Approximate values from a learned model for real and hypothetical materials

compound & symmetry & functional & Poisson ratio \\
\hline
AgCuNiHf & No. 160 & ML-DFT-r2SCAN & 0.36 \\
Dy2Te5O13 & P-1 & ML-r2SCAN+rVV10 & 0.22 \\
Ni4P & I41/a & ML-DFT-r2SCAN & 0.37 \\
Ga$_{2}$Al$_{4}$NiY$_{2}$ & No. 139 & ML-DFT-r2SCAN & 0.21 \\